ML-r2SCAN meta-GGA gives the La3Si/a-HfO2 interface, with 4.5 O/nm² at the interface (remark: a learned potential made the glass) an unrelaxed work of separation of 3.50 J m⁻².